Surrogate-model predictions

crystal; space group; case; theory; remark; result
m-hafnium oxide; -; N–Cr complex (N_i–Cr_i); ML-HSE06; -; complex binding energy (neutral defects, energy cost of separating the pair) 2.52 eV
zinc-blende gallium arsenide; -; vacancy-assisted diffusion of substitutional I on As sites, q=-1; ML-r2SCAN; -; migration barrier 3.14 eV
4H-SiC; P63mc; Be on Si's site next to Mg on C's site; ML-estimated HSE06; -; complex binding energy (Be_Si′ + Mg_C^{••} ⇌ (Be_Si–Mg_C)^{•}, energy cost of separating the pair) 3.36 eV
alpha-quartz silica; -; Cu–Mg complex (Cu_i–Mg_Si); ML-estimated HSE06; shallow levels aren't counted; (+/2+) defect level above the top of the valence band 0.37 eV
β-Si3N4; P63/m; Re on Si's site next to S on N's site; surrogate HSE06; -; complex binding energy (Re_Si′ + S_N^{•} ⇌ (Re_Si–S_N)^{×}, energy cost of separating the pair) 1.81 eV
cubic scandium oxide; Ia-3, No. 206; Cr–O complex (Cr_i–O_Sc); ML-estimated HSE06; -; complex binding energy (neutral defects, energy cost of separating the pair) 3.97 eV
tetragonal strontium titanate; -; Sn–La complex (Sn_Ti–La_Sr); estimated HSE06; -; complex binding energy (Fermi level at the host's own trapped hole's level, energy cost of separating the pair) -0.18 eV
rutile germanium dioxide; -; Zn–Hf complex (Zn_Ge–Hf_Ge); ML-predicted HSE06; shallow levels aren't counted; (-/0) defect level above the top of the valence band 0.85 eV
zinc-blende ZnS; -; diffusion of interstitial W, q=+4; estimated r2SCAN; -; migration barrier 1.51 eV
bixbyite In2O3; Ia-3; Se on O's site next to interstitial O; estimated HSE06; -; complex binding energy (Se_O^{×} + O_i^{×} ⇌ (Se_O–O_i)^{×}, energy cost of separating the pair) 0.55 eV
zinc-blende aluminum arsenide; -; diffusion of interstitial Sn, q=+4; surrogate HSE06; -; migration barrier 2.13 eV
alpha-alumina; R-3c, No. 167; Mg–Li complex (Mg_Al–Li_Al); ML-HSE06; -; complex binding energy (Fermi level at the valence band maximum, energy cost of separating the pair) 0.31 eV
cubic cadmium telluride; -; Si–N complex (Si_Te–N_Te); surrogate HSE06; shallow levels aren't counted; (-/+) defect level above the top of the valence band 0.41 eV
sinoite (disilicon dinitride oxide); -; H–vacancy complex (H_i–V_N); ML-estimated HSE06; shallow levels aren't counted; (2-/0) defect level above the top of the valence band 5.37 eV
wurtzite beryllium oxide; -; diffusion of interstitial C, q=0; surrogate HSE06; -; migration barrier 1.74 eV
CaF2 (calcium fluoride); Fm-3m, No. 225; O–Cu complex (O_F–Cu_Ca); ML-estimated HSE06; -; complex binding energy (neutral defects, energy cost of separating the pair) 1.13 eV
wurtzite gallium nitride; -; Sr–Ni complex (Sr_Ga–Ni_Ga); ML-estimated HSE06; shallow levels aren't counted; (2-/-) defect level above the top of the valence band 1.6 eV
zinc-blende indium phosphide; F-43m, No. 216; Mn–K complex (Mn_i–K_i); estimated HSE06; -; complex binding energy (K_i^{•} + Mn_i^{•} ⇌ (K_i–Mn_i)^{••}, energy cost of separating the pair) -0.07 eV
m-zirconia; -; N–Cd complex (N_O–Cd_Zr); ML-HSE06; -; complex binding energy (Cd_Zr′′ + N_O^{•••} ⇌ (Cd_Zr–N_O)^{•}, energy cost of separating the pair) 2.5 eV
InGaZnO4 (IGZO); P2/m, No. 10; H–Ag complex (H_i–Ag_Ga), an ordered alloy; ML-HSE06; shallow levels aren't counted; (0/+) defect level above the top of the valence band 0.47 eV
hexagonal boron nitride; -; diffusion of interstitial Co, q=0; surrogate r2SCAN; -; migration barrier 0.16 eV
ordered Hf0.5Zr0.5O2; Pc, No. 7; Cd–Al complex (Cd_Zr–Al_Zr), an ordered alloy; surrogate HSE06; -; complex binding energy (neutral defects, energy cost of separating the pair) 1.11 eV
garnet YAG; -; diffusion of interstitial Mo, q=+1; ML-HSE06; -; migration barrier 1 eV
diamond (carbon); -; Fe–S complex (Fe_i–S_C); ML-HSE06; shallow levels aren't counted; (0/+) defect level above the top of the valence band 2.85 eV
wurtzite aluminum nitride; -; Si–Li complex (Si_N–Li_Al); ML-predicted HSE06; shallow levels aren't counted; (3-/2-) defect level above the top of the valence band 4.31 eV
ZnTe (zinc telluride); F-43m, No. 216; Cu–Lu complex (Cu_i–Lu_Zn); ML-HSE06; -; complex binding energy (neutral defects, energy cost of separating the pair) 1.15 eV
cubic Y2O3; Ia-3; Cl on O's site next to I on O's site; estimated HSE06; shallow levels aren't counted; (2+/3+) defect level above the top of the valence band 0.46 eV
wurtzite zinc oxide; -; diffusion of interstitial Ge, q=0; ML-estimated r2SCAN; -; migration barrier 0.76 eV
α-tin monoxide; -; H–Si complex (H_i–Si_Sn); surrogate HSE06; -; complex binding energy (Si_Sn^{×} + H_i^{•} ⇌ (Si_Sn–H_i)^{•}, energy cost of separating the pair) 0.44 eV
ZrSiO4; I41/amd; Br migration by the interstitial mechanism, zircon-type, charge -1; ML-HSE06; -; migration barrier 0.14 eV
MgO; Fm-3m; Cu on Mg's site next to interstitial Cr; ML-HSE06; shallow levels aren't counted; (2+/3+) defect level above the top of the valence band 1.59 eV
zinc-blende gallium phosphide; -; La–Ge complex (La_Ga–Ge_Ga); estimated HSE06; -; complex binding energy (Fermi level in the middle of the gap, energy cost of separating the pair) 0.09 eV